Machine-learning estimates, not calculations

* zinc-blende CdTe (F-43m), substitutional Sn on the Cd site directly beside the Na_Cd substitutional defect: surrogate HSE06 reaction energy gain for Na_Cd(-1) + Sn_Cd(+2) → Na_Cd–Sn_Cd(+1) 0.62 eV